ML-DFT (r2SCAN) predicts that ScZrMo4 in F-43m, cubic has an ωp of 5.00 eV.
ML-DFT (r2SCAN) gives LaBeSb2Rh3 in P-1 an ωp of 2.79 eV.
ML-DFT (r2SCAN) gives Mg2Pt in Fd-3m, cubic an ωp of 3.57 eV.
ML-r2SCAN+rVV10 predicts that CsRb2Ag2Cl7 in I4/mmm has an ωp of 2.39 eV.
ML-DFT (r2SCAN) predicts that Pd2Ir3Ga in P63/mmc, hexagonal has an ωp of 4.56 eV.
ML-DFT (r2SCAN) gives Y6AlZn3CoIr in Cm, monoclinic an ωp of 2.11 eV.
ML-DFT (r2SCAN) gives Ti14FeAl in Cmmm, orthorhombic an ωp of 2.15 eV.
ML-DFT (r2SCAN) gives La2Mn2Ni3C5 in Cmmm an ωp of 2.14 eV.
ML-DFT (r2SCAN) gives Zr2IrPd5 in Pbam an ωp of 3.57 eV.
ML-DFT (r2SCAN) gives Zr8AgGe2 in C2/m, monoclinic an ωp of 2.18 eV.
ML-DFT (r2SCAN) predicts that W2Ba in I-4m2 has an ωp of 3.24 eV.
ML-DFT (r2SCAN) gives HfNi4Sn in F-43m, cubic an ωp of 2.53 eV.
ML-DFT (r2SCAN) gives Mg4Sc3Al4Ga in R3m, rhombohedral an ωp of 3.36 eV.
ML-DFT (r2SCAN) gives NaBi2As2Rh6 in C222, orthorhombic an ωp of 3.11 eV.
ML-DFT (r2SCAN) gives SrIn in Pmma, orthorhombic an ωp of 4.14 eV.
ML-DFT (r2SCAN) predicts that LaIn5Ge4Ir4Pd13 in I-42m, tetragonal has an ωp of 2.68 eV.
ML-DFT (r2SCAN) predicts that Sr4LaY12Sc3Ag2 in R3m has an ωp of 1.32 eV.
ML-DFT (r2SCAN) gives ZnP15 in P-6m2, hexagonal an ωp of 1.93 eV.
ML-DFT (r2SCAN) gives TiNb5Mg6 in Immm, orthorhombic an ωp of 2.92 eV.
ML-DFT (r2SCAN) predicts that Ta3Fe5 in Cmmm has an ωp of 3.66 eV.
ML-DFT (r2SCAN) gives YScNi2 in Amm2, orthorhombic an ωp of 4.09 eV.
ML-DFT (r2SCAN) predicts that LaCu2Ag4 in I4/mmm, tetragonal has an ωp of 4.57 eV.
ML-DFT (r2SCAN) predicts that Na4Ce9Ag2O3 in P21/m, monoclinic has an ωp of 1.50 eV.
ML-DFT (r2SCAN) gives Y4Zn21Ag21Pd in Pmma an ωp of 4.41 eV.